Machine-learning estimates, not calculations

| crystal | functional | ideal work of separation (W_sep) [J m⁻²] |
|---|---|---|
| film of TaN (11-20) (P-62m) on Sr2Nb5O9 (001) (P4/mmm) | ML-r²SCAN+rVV10 | 2.15 |
| P-3m1 SrMg2As2(0001) on Fm-3m SrCl2(111) | ML-r²SCAN+rVV10 | 0.28 |